ML estimates for possibly hypothetical materials (not simulated directly):

1. TiCrSbO6 (P42nm): ML-r²SCAN+U shifted to the HSE06 gap no(589 nm) 2.17
2. Ta3WGa4 (#6): ML-DFT-r2SCAN ν 0.302
3. KNaPtTe2 (#87): ML-r²SCAN+rVV10 predicted Eg^dir 1.45 eV
4. PbTiO4 (#109): ML-DFT-r2SCAN binding energy of the electron polaron 100 meV
5. GdCu2Si2 (#139): ML-DFT-r2SCAN interband imaginary permittivity ε″ at 0.5 eV 20.5
6. Zr12Np3Fe2Si9 (#189): ML-DFT-r2SCAN Debye velocity 3.51 km/s
7. Ni2TaIr (#123): ML-DFT-r2SCAN interband imaginary permittivity ε″ at 1 eV 32.5
8. Na3Bi2(PO4)3 (#148): ML-r²SCAN shifted to the HSE06 gap νd 35.8
9. CeSnO4 (#109): ML-DFT-r2SCAN phonon free energy Fph(298 K) 30 meV atom⁻¹
10. ordered Bi2Te1.5Se1.5 (#8): ML-DFT-HSE06 predicted Eg^dir 0.72 eV
11. Na4Rh3VS8 (#166): ML-DFT-r2SCAN ν 0.266
12. K8Sn8I7ClF16 (#28): ML-r²SCAN+rVV10 shifted to the HSE06 gap predicted energy difference ΔE (absorption onset minus band gap) 0.169 eV
13. KInCuBr3 (P21/m): ML-r²SCAN+rVV10 shifted to the HSE06 gap direct optical absorption onset E_onset at 10 μm⁻¹ 3.83 eV
14. LiFeTe4O10 (#30): ML-r²SCAN+U stiffness coefficient c66 46.1 GPa
15. Y2PdAg3 (#8): ML-DFT-r2SCAN reflectance at 633 nm 57.8 %
16. Ra2NiB6O12 (R-3): ML-r²SCAN+U volume magnetization μ0M 0.110 T